ML estimates for real and hypothetical materials (not calculations).

With ML-r²SCAN, we obtain for amorphous SiMgLaON (19.7 at.% Si, 18.4 at.% Mg, 5.7 at.% La, 36 at.% O and 20.2 at.% N) (remark: a learned potential made the glass) a formation energy of -2.3 eV/atom.
Calculations on the InGaAs$_2$(112) [zincblende (110)]/potassium chloride (100) interface with ML-r²SCAN+rVV10 with HSE06 band edges yield a valence offset (film less substrate) of 3.1 eV.
With ML-r²SCAN+D4, we obtain for the (11-20) GeNb$_3$O$_6$ surface (P6$_3$/mcm, hexagonal) a surface energy of 1.1 J/m².
Calculations on Y$_{10}$In$_9$Sn$_6$Pt$_{15}$ (C2, monoclinic) with ML-r²SCAN yield a formation energy of -1.0 eV per atom.
Calculations on PbZr0.25Sn0.75O3/BaZrO3 on KTaO3(001) with an ML model of a dielectric-dependent hybrid + SOC (remark: this method failed a lab check) yield a hole barrier from the first layer into the second of 0.9 eV.
With ML-r²SCAN, we obtain for the (11-20) Ti$_{19}$Be$_3$AlSi$_{31}$B$_3$ surface (P6$_3$22, hexagonal) a work function of 4.2 eV.
Calculations on double perovskite barium calcium tungstate (Fm-3m, cubic) with ML-r²SCAN+U yield a hole mass of 2.6 m_e.
With ML-r²SCAN+rVV10 with HSE06 band edges, we obtain for cobalt(0001) on sodium tantalate (001) (orthorhombic perovskite structure) an electron barrier of 0.3 eV.
With ML-r²SCAN+U+rVV10, we obtain for the (001) Na$_2$Cu(SO$_4$)$_2$ surface (P-1, triclinic) an ionization potential of 7.2 eV.
Calculations on AgTaO3/CaZr0.5Ti0.5O3 on BaZrO3(001) with an ML model of a dielectric-dependent hybrid + SOC (remark: this method failed a lab check) yield a hole barrier from the first layer into the second of 0.7 eV.
Calculations on a (11-20) slab of ErRu3O9 (P-3m1, #164) with an ML model of the study of adsorption in HSE06+D4 (starting from r²SCAN's structures) yield an adsorption energy of F by HSE06+D4 of 0.2 eV.
With ML-r²SCAN+U, we obtain for Zn$_3$Co$_2$Ni$_3$O$_8$ (Pmc2$_1$, orthorhombic) a hole mass of 4 m_e.
Calculations on ScTa$_{14}$Ga$_3$Mo$_7$N$_{39}$ (P-1, triclinic) with ML-r²SCAN yield an estimated band gap of 0.0 eV.
Calculations on amorphous Y26S50As13Te11 with ML-r²SCAN+rVV10 (remark: a learned potential made the glass) yield a formation energy of -1.2 eV/atom.
With ML-r²SCAN, we obtain for FeRh$_5$Zn$_6$ (Immm, orthorhombic) a shear modulus of 76 GPa.
With ML-r²SCAN+rVV10, we obtain for beryllium(0001) on Ti-terminated lead titanate (100) (tetragonal perovskite structure) (remark: this method failed a lab check) a work of separation of 1.1 J/m².